Read every value below as a machine-learned estimate of what the stated method would give, not as a calculation or measurement. Some random noise has been added.

ML-predicted HSE06 predicts the pairing energy (isolated neutral defects minus neutral pair, positive if bound) for a defect pair in SiGe, ordered as zinc blende (the real alloy is random) with the vanadium interstitial next to substitutional O on the Si site to be about 2.59 eV.
ML-predicted HSE06 neutral-state binding energy for a defect pair in silicon with the La_Si substitutional defect next to the Zr-on-Si substitution: 3.30 eV.
Based on ML-predicted HSE06, the incremental interstitial binding energy for one Hf atom in an interstitial position bound to the vacancy-dopant cluster N4V in silicon (remark: all defects neutral) is estimated at 1.1 eV.
The ML-predicted HSE06 neutral-pair binding energy (positive when the pair is more stable than its separate neutral parts) for a complex of Pd on the Ge sublattice and the In_Ge substitutional defect at nearest-neighbour separation in SiGe, ordered as zinc blende (the real alloy is random) is about 0.35 eV.
ML-predicted HSE06 binding energy (neutral pair relative to its separate neutral parts, positive if bound) for SiGe, ordered as zinc blende (the real alloy is random) containing Zr on the Ge sublattice and one N atom in an interstitial position as nearest neighbours: about 2.4 eV.
In ML-predicted HSE06, the association energy (energy released on pairing, with all species neutral) associated with the nearest-neighbour pair of one Hf atom in place of a host Si atom and the Pd_i defect in Si is 0.9 eV.
For the nearest-neighbour configuration of Cl on a host lattice site and Sr occupying one Ge site in germanium, we find the ML-predicted HSE06 binding energy (neutral pair relative to its separate neutral parts, positive if bound) to be 3.5 eV.
Property: pair binding energy; system: the 1NN complex of an interstitial Hf atom with one Mg atom in place of a host Si atom in Si (remark: all defects neutral); ML-predicted HSE06 value: about 2.1 eV.
Within the ML-predicted HSE06 approximation, the vacancy-dopant cluster binding energy (amount by which the neutral cluster lies below all its isolated neutral parts) for a vacancy whose nearest neighbours include two Zn and one S in Ge (Fd-3m) takes the value about 4.3 eV.
Modelling a defect pair in silicon with Sn substituting for Si next to a substitutional Fe atom with ML-predicted HSE06, one finds that the binding energy (neutral pair relative to its separate neutral parts, positive if bound) is about 0.25 eV.
If ML-predicted HSE06 is used for the Hf_Si substitutional defect and Re on the Ge sublattice side by side in SiGe, ordered as zinc blende (the real alloy is random), the resulting complex binding energy (sum of the two neutral formation energies minus that of the neutral pair) is 1.42 eV.
As for germanium containing the S interstitial attached to a vacant site bordered by two In in substitutional positions, the interstitial trapping energy (energy before capture minus energy after, neutral charge states throughout) with ML-predicted HSE06 comes out at 3.5 eV.
System: silicon containing a substitutional Cd atom and Ag occupying one Si site as nearest neighbours; functional: ML-predicted HSE06; pair binding energy (energy of the isolated neutral defects minus that of the neutral pair): about 1.3 eV.
We report the ML-predicted HSE06 defect-defect binding energy for an extra Sc atom between lattice sites next to the Cr interstitial in SiGe, ordered as zinc blende (the real alloy is random) (remark: all defects neutral) as 0.94 eV.
ML-predicted HSE06 puts the trapping energy (energy released when the neutral cluster binds one more neutral interstitial) for a complex of one vacancy and three Mg on adjoining lattice sites in Ge (Fd-3m) with a single Ru interstitial attached at 1.74 eV.
The ML-predicted HSE06 functional places the stepwise interstitial binding energy for a vacant site bordered by two Sn in substitutional positions in Si (Fd-3m) with a single Mn interstitial attached (remark: all defects neutral) at 2.4 eV.
